Surrogate-model predictions

[ML-predicted HSE06] rutile TiO2, B on Ti's site next to Cu on Ti's site (remark: shallow levels aren't counted): thermodynamic charge transition level (+1/0) from the valence band = 0.4 eV
[ML-HSE06] alpha-Al2O3 (space group R-3c), Ge on the Al site paired with W in place of one Al atom (remark: shallow levels aren't counted): 0/-1 level, VBM-referenced = 5.69 eV
[estimated HSE06] antiferrodistortive SrTiO3, nearest-neighbour configuration of Si at a site normally held by Sr and one Zn atom in place of a host Sr atom: pair binding energy at total charge -2 = 0.32 eV
[ML-estimated HSE06] bixbyite Y2O3, Be_Y-Cu_i complex: charge-conserving binding energy for Be_Y(-1) + Cu_i(+1) → Be_Y–Cu_i(0) = 1.27 eV
[surrogate HSE06] HfZrO4 (space group Pc), nearest-neighbour configuration of Mg on the Hf sublattice and substitutional Zn on the Zr site, an ordered alloy: equilibrium binding energy at the host's own trapped hole's level = 0.94 eV
[ML-estimated HSE06] diamond cubic Si (space group Fd-3m), platinum replacing a silicon atom paired with a Si_i interstitial: complex binding energy, Pt_Si(0) + Si_i(+1) → Pt_Si–Si_i(+1) = 2.32 eV
[ML-predicted HSE06] rutile GeO2, As on the Ge sublattice immediately neighbouring one C atom in place of a host O atom (remark: shallow levels aren't counted): thermodynamic +3/+1 level above the valence band = 1.49 eV
[ML-predicted HSE06] monoclinic HfO2, nearest-neighbour configuration of the H interstitial and the Cu interstitial (remark: shallow levels aren't counted): ε(+3/+2) − E_V = 2.06 eV
[ML-predicted HSE06] ZB InP, extra Fe atom between lattice sites with a single Na atom replacing In as its nearest neighbour: neutral complex dissociation energy = 2.37 eV
[ML-HSE06] zinc-blende ZnSe (space group F-43m), B on Zn's site next to Te on Se's site: charge-neutral pair binding energy = 0.35 eV
[estimated HSE06] 4H-SiC, F occupying one C site as a nearest neighbour of Sn occupying one Si site: binding energy with the Fermi level at the valence band's top = 0.47 eV
[surrogate r2SCAN] WSe2 (space group P63/mmc), Pt migration by the interstitial mechanism, bulk 2H, charge 0: long-range migration barrier = 1.25 eV
[ML-predicted HSE06] beta-Ga2O3 (space group C2/m), Fe on Ga's site next to interstitial vanadium (V, which isn't a vacancy) (remark: shallow levels aren't counted): trap level Et − Ev (+/0) = 3.57 eV
[ML-predicted r2SCAN] BeO, Sb(i) with charge +1, wurtzite: migration barrier = 1.68 eV
[surrogate HSE06] α-quartz SiO2 (space group P3221), interstitial Cu next to interstitial F (remark: shallow levels aren't counted): +1/0 level, VBM-referenced = 2.53 eV
[ML-HSE06] wurtzite AlN (space group P63mc), single P atom replacing N adjacent to Sn substituting for Al: energy gain upon P_N(0) + Sn_Al(+1) → P_N–Sn_Al(+1) = 0.29 eV
[surrogate r2SCAN] bulk hexagonal BN, 0 state of mobile interstitial Ru: migration barrier = 0.35 eV
[estimated HSE06] rutile SnO2 (space group P42/mnm), one S atom in place of a host O atom directly beside the Ta-on-Sn substitution: binding energy (positive if they attract) (S_O(0) + Ta_Sn(+1) → S_O–Ta_Sn(+1)) = -0.14 eV
[estimated HSE06] monoclinic ZrO2, complex of As replacing an O atom and Si substituting for Zr (remark: shallow levels aren't counted): +5/+3 ionization level above the VBM = 1.85 eV
[estimated HSE06] zinc-blende SiGe (space group F-43m), single Fe interstitial with one Fe atom in an interstitial position as its nearest neighbour, an ordered alloy: binding energy of the +2 complex = 0.1 eV
[ML-predicted HSE06] rhombohedral LaAlO3, complex of an O_La substitution and a Ta_Al substitution: complex binding energy for total charge +4 = 0.11 eV
[ML-estimated HSE06] fluorite CeO2, Mn on Ce's site next to interstitial H: neutral complex dissociation energy = 2.27 eV
[ML-estimated HSE06] germanium, extra Cu atom between lattice sites immediately neighbouring one C atom in an interstitial position (remark: shallow levels aren't counted): E(0/-1) − E_VBM = 0.72 eV
[surrogate HSE06] wurtzite GaN, substitutional Re on the Ga sublattice next to Y at a Ga site (remark: shallow levels aren't counted): E_C − ε(0/-1) = 0.17 eV